Surrogate-model predictions

crystal & symmetry & case & method & remark & result \\
\hline
h-BN & P63/mmc & Cl_i defect in the first coordination shell of one H atom in an interstitial position & estimated HSE06 & shallow levels aren't counted & E(+2/0) − E_VBM 1.28 eV \\
diamond cubic Si & Fd-3m & one Mo atom in place of a host Si atom paired with the Pd_Si substitutional defect at nearest-neighbour distance & ML-estimated HSE06 & shallow levels aren't counted & 0/-1 thermodynamic level (from VBM) 1.01 eV \\
4H-SiC & - & Be_Si-Zn_Si complex & ML-predicted HSE06 & shallow levels aren't counted & -3/-4 ionization level above the VBM 2.44 eV \\
Hf0.5Zr0.5O2 in hafnia's polar orthorhombic form, with Hf and Zr in alternate (001) planes & - & one Be atom in place of a host Hf atom with Ti occupying one Hf site as its nearest neighbour & ML-estimated HSE06 & shallow levels aren't counted & 0/-1 level relative to the VBM 1.34 eV \\
wurtzite GaN & P63mc & In on the Ga site paired with Si substituting for N & surrogate HSE06 & shallow levels aren't counted & transition level above valence band (+1/0) 1.15 eV \\
MgO & Fm-3m & B on Mg's site next to Nb on Mg's site & ML-HSE06 & shallow levels aren't counted & -1/-2 level relative to the VBM 6.39 eV \\
α-quartz SiO2 & - & B on Si's site next to a vacancy of Si & ML-HSE06 & shallow levels aren't counted & location of ε(-2/-3) above the valence band edge 5.16 eV \\
zinc-blende GaAs & - & Ga on As's site next to Nb on Ga's site & surrogate HSE06 & shallow levels aren't counted & E(-1/-2) − E_VBM 1.29 eV \\
α-Al2O3 & - & nearest-neighbor pair of iron replacing an aluminum atom and fluorine at an oxygen site & ML-estimated HSE06 & shallow levels aren't counted & transition level above valence band (0/-1) 6.82 eV \\
CaF2 & Fm-3m & O_F substitution paired with a Sc_Ca substitution & ML-HSE06 & shallow levels aren't counted & transition level above valence band (-1/-2) 9.19 eV \\
alpha-SnO & P4/nmm & Mg at a site normally held by Sn in the first coordination shell of an extra H atom between lattice sites & estimated HSE06 & shallow levels aren't counted & transition level above valence band (+1/-1) 0.17 eV \\
beta-Ga2O3 & C2/m & interstitial C in the first coordination shell of La substituting for Ga & estimated HSE06 & shallow levels aren't counted & thermodynamic +1/0 level above the valence band 3.19 eV \\
CuAu-I ordered InGaAs2 & P-4m2 & interstitial C atom immediately neighbouring interstitial Cl, an ordered alloy & ML-predicted HSE06 & shallow levels aren't counted & location of ε(+1/0) above the valence band edge 0.58 eV \\
zinc-blende GaSb & - & C replacing a Ga atom next to a La_Ga substitution & estimated HSE06 & shallow levels aren't counted & +1/-1 level relative to the VBM 0.61 eV \\
monoclinic HfO2 & - & Si replacing a Hf atom paired with interstitial Co & ML-HSE06 & shallow levels aren't counted & 0/-1 level, VBM-referenced 4.57 eV \\
wurtzite ZnO & P63mc & As occupying one O site next to one Ag atom in place of a host Zn atom & estimated HSE06 & shallow levels aren't counted & -1/-2 thermodynamic level (from VBM) 2.51 eV \\
2H-MoS2 & P63/mmc & interstitial F in the first coordination shell of Ta occupying one Mo site & ML-estimated HSE06 & shallow levels aren't counted & (-1/-2) level measured from the valence band maximum 0.36 eV \\
wurtzite AlN & - & Cr_i interstitial beside Ge in place of one Al atom & surrogate HSE06 & shallow levels aren't counted & ε(0/-1) referenced to the valence band edge 4.48 eV \\
diamond-cubic germanium & - & substitutional Sn paired with the vanadium interstitial & ML-estimated DFT-HSE06 & shallow levels aren't counted & double donor level (+2/+1) above E_v 0.25 eV \\
zircon-type ZrSiO4 & - & nearest-neighbour configuration of the P_Si substitutional defect and B substituting for Si & estimated HSE06 & shallow levels aren't counted & thermodynamic charge transition level (0/-2) from the valence band 5.82 eV \\
cubic CdTe & - & interstitial Co atom paired with Ga at a site normally held by Te at nearest-neighbour distance & estimated HSE06 & shallow levels aren't counted & +1/0 charge-state transition energy above the VBM 0.54 eV \\
hexagonal La2O3 & - & complex of hafnium at a lanthanum site and tantalum at a lanthanum site & ML-HSE06 & shallow levels aren't counted & thermodynamic charge transition level (0/-1) from the valence band 4.79 eV \\
zinc-blende InP & F-43m & Y-on-In substitution with Ba on the In sublattice as its nearest neighbour & ML-HSE06 & shallow levels aren't counted & +1/0 level relative to the VBM 0.22 eV \\
zircon-type HfSiO4 & - & nearest-neighbour configuration of substitutional P on the Si site and a single Sn atom replacing Si & surrogate HSE06 & shallow levels aren't counted & -3/-5 charge-state transition energy above the VBM 7.05 eV \\
rutile TiO2 & - & Re occupying one Ti site as a nearest neighbour of substitutional B on the Ti site & surrogate HSE06 & shallow levels aren't counted & location of ε(-1/-2) above the valence band edge 3.36 eV \\
rutile SnO2 & P42/mnm & La substituting for Sn immediately neighbouring Zn occupying one Sn site & estimated HSE06 & shallow levels aren't counted & ε(0/-1) above the valence band maximum 1.1 eV \\
rhombohedral LaAlO3 & - & nearest-neighbour pair of Ca at a site normally held by Al and the P_Al substitutional defect & surrogate HSE06 & shallow levels aren't counted & thermodynamic charge transition level (+1/-1) from the valence band 4.55 eV \\
monoclinic ZrO2 & - & nearest-neighbor pair of Ge in place of one Zr atom and Cu at a Zr site & estimated HSE06 & shallow levels aren't counted & ε(-3/-5) − E_V 4.22 eV \\
C-type Sc2O3 & - & one Mn atom in place of a host Sc atom with one Na atom in an interstitial position as its nearest neighbour & ML-HSE06 & shallow levels aren't counted & +1/0 charge-state transition energy above the VBM 2.55 eV \\
tetragonal SrTiO3 & - & gallium atom occupying an oxygen site next to a V_O vacancy & ML-HSE06 & shallow levels aren't counted & transition level above valence band (+3/+2) 2.31 eV \\
α-quartz GeO2 & P3121 & nearest-neighbor pair of Zr substituting for Ge and Al replacing a Ge atom & ML-predicted HSE06 & shallow levels aren't counted & transition level above valence band (0/-1) 1.73 eV \\
orthorhombic Si2N2O & - & N vacancy beside S at a N site & estimated HSE06 & shallow levels aren't counted & transition level for 0/-1 relative to the VBM 5.31 eV \\